Estimated by a model fitted to DFT

crystal & method & remark & work of separation [J/m²] \\
\hline
Pb (111) deposited on Ta-ended tungsten carbide-structured TaN (10−11) & ML-predicted r²SCAN+rVV10 & this method has passed no lab check, and failed one on pairs that react & 2.4 \\
LaZn (110) (Pm-3m) on TiRu (111) (Pm-3m) & ML-predicted r²SCAN+rVV10 & - & 3.55 \\
WB (001) (I4₁/amd) on Ca₃VN₃ (001) (Cmcm) & ML-predicted r²SCAN+rVV10 & this method failed a lab check: work of separation & 2.32 \\
Lu (10-11) (P6₃/mmc) on MgB₂ (0001) (P6/mmm) & ML-predicted r²SCAN+rVV10 & - & 5.25 \\
P-3m1 Ta2C(01-11) on Fm-3m ScSb(100) & ML-predicted r²SCAN+rVV10 & - & 2.21 \\
YNi₂ (111) (Fd-3m) on Li (110) (Im-3m) & ML-predicted r²SCAN+rVV10 & - & 1.79 \\
Nb₄N₅ (001) (I4/m) on ThGe (100) (Fm-3m) & ML-predicted r²SCAN+rVV10 & - & 1.55 \\
AgGaSe₂ (101) (I-42d) on InAs (110) (F-43m) & ML-predicted r²SCAN+rVV10 & - & 0.6 \\
P213 ZrOS(110) on Fd-3m CoCr2O4(110) & ML-predicted r²SCAN+rVV10 & - & 2 \\
PdGe (011) (Pnma) on PtCoO₂ (0001) (R-3m) & ML-predicted r²SCAN+rVV10 & - & 4.13 \\
Os (0001) (P6₃/mmc) on Pd₃Sn (100) (Pm-3m) & ML-predicted r²SCAN+rVV10 & - & 4.41 \\
CdGeAs₂ (100) (I-42d) on SiSe₂ (010) (Ibam) & ML-predicted r²SCAN+rVV10 & - & 0.29 \\
LaTe (100) (Fm-3m) on C (111) (Fd-3m) & ML-predicted r²SCAN+rVV10 & this method failed a lab check: work of separation & 3.27 \\
P63/mmc ZrNi3(10-10) on I41/a SrWO4(101) & ML-predicted r²SCAN+rVV10 & this method failed a lab check: work of separation & 1.01 \\
CrN (100) (Fm-3m) on Cu₂CdGeSe₄ (001) (I-42m) & ML-predicted r²SCAN+rVV10 & - & 0.96 \\
MnGa (001) (P4/mmm) on Ta₃Al₂C (100) (P4₁32) & ML-predicted r²SCAN+rVV10 & - & 3.89 \\
AlAs (110) (F-43m) on K₂SiF₆ (111) (Fm-3m) & ML-predicted r²SCAN+rVV10 & - & 0.18 \\
Sr (111) deposited on YB₆ (111) & ML-predicted r²SCAN+rVV10 & this method has passed no lab check, and failed one on pairs that react & 1.32 \\
SrHg (110) (Pm-3m) on W₅Si₃ (110) (I4/mcm) & ML-predicted r²SCAN+rVV10 & - & 2.06 \\
Mg₄Nb₂O₉ (0001) (P-3c1) on BaCO₃ (100) (Pnma) & ML-predicted r²SCAN+rVV10 & - & 0.95 \\
C2/m TaTe2(20-1) on R-3m AgInO2(11-20) & ML-predicted r²SCAN+rVV10 & this method failed a lab check: work of separation & 0.62 \\
Ni₂Si (101) (Pnma) on Ir₃Si₄ (100) (Pnma) & ML-predicted r²SCAN+rVV10 & - & 3.56 \\
CdS (11-20) (P6₃mc) on KCl (100) (Fm-3m) & ML-predicted r²SCAN+rVV10 & - & 0.24 \\
Cu₂ZnGeS₄ (001) (I-42m) on GaP (100) (F-43m) & ML-predicted r²SCAN+rVV10 & - & 1.93 \\
P63/mmc Nb2AlC(0001) on P6/mmm YGa2(11-20) & ML-predicted r²SCAN+rVV10 & - & 3.64 \\
ThNi₂ (10-11) (P6/mmm) on Mo₃Ga (100) (Pm-3n) & ML-predicted r²SCAN+rVV10 & - & 3.81 \\
Ni(001) on N-ended TaN(10−12) (tungsten carbide structure) & ML-predicted r²SCAN+rVV10 & this method has passed no lab check, and failed one on pairs that react & 3.1 \\
WC (10-11) (P-6m2) on Ba₃GeO (010) (Pnma) & ML-predicted r²SCAN+rVV10 & this method failed a lab check: work of separation & 1.44 \\
CoB (001) (Pnma) on Ho (0001) (P6₃/mmc) & ML-predicted r²SCAN+rVV10 & - & 4.1 \\
Ti₃InN (100) (Pm-3m) on PrOI (001) (P4/nmm) & ML-predicted r²SCAN+rVV10 & this method failed a lab check: work of separation & 0.58 \\
La (0001) (P6₃/mmc) on SrCO₃ (100) (Pnma) & ML-predicted r²SCAN+rVV10 & this method failed a lab check: work of separation & 0.95 \\
Pm-3m VIr3(111) on P-6m2 MoP(0001) & ML-predicted r²SCAN+rVV10 & - & 5.7 \\